Machine-learning estimates, not calculations

anti-ThCr2Si2-type Gd2BiO2 (103)/CsCl-type NdCd (110) / surrogate r2SCAN+rVV10 / work per unit area to separate the interface into two free surfaces 1.53 J/m^2
TiO2 (112) [I41/amd]/cubic FeS2 (100) / surrogate r2SCAN+rVV10 / work per unit area to separate the interface into two free surfaces 1.05 J/m^2
R-3m NiBr2(0001) on Pm-3m Rb3AuO(110) / surrogate r2SCAN+rVV10 / work per unit area to separate the interface into two free surfaces 0.3 J/m^2
tetragonal CuGaSe2 (110)/orthorhombic Na2PtO2 (001) / surrogate r2SCAN+rVV10 / work per unit area to separate the interface into two free surfaces 0.37 J/m^2